Approximate values from a learned model for known or invented materials (not first-principles results):

When amorphous As41Ge19Te40 is calculated with an ML model of a learned potential, the density is 5.08 g/cm³. When Sb2Te(0001) (P-3m1)/BaSiF6(11-20) (R-3m) is calculated with ML-r2SCAN+rVV10 with HSE06 band edges (remark: this method failed a lab check), the electron barrier height is 4.20 eV. When Ge8H10S2N4O2F (P-1) is calculated with ML-r2SCAN+rVV10, the formation energy is -0.50 eV per atom. When the RhIn/CdTe(001) metal-semiconductor junction is calculated with ML-r²SCAN, the interface energy E_int is 0.72 J m-2. We ran ML-r²SCAN on BaLa4In5 (P4/mmm) and found that its B0 is 42.7 GPa. We ran ML-r²SCAN on Ni2HIn (Fm-3m) and found that its average linear thermal expansion coefficient at 300 K is 16.0 ppm/°C. We ran ML-r²SCAN on the a-Al2O3/crystalline ScTiN2 interface (remark: a learned potential made the glass) and found that its W_sep (unrelaxed) is 1.33 J m-2. We ran ML-HSE06 on SrMg3Te4(0001) (P3m1) (from the bulk band edges) and found that its VBM depth below vacuum is 5.55 eV.